Machine-learning estimates, not calculations

We ran ML-predicted r2SCAN+rVV10 on P63/mmc Lu(10-11) on Pnma PdGe(111) and found that its work of interfacial separation is 3.93 J/m^2. We ran ML-predicted r2SCAN+rVV10 on P63/mmc NbSe2(0001) on Cmcm CaAg(010) and found that its work of interfacial separation is 1.89 J/m^2.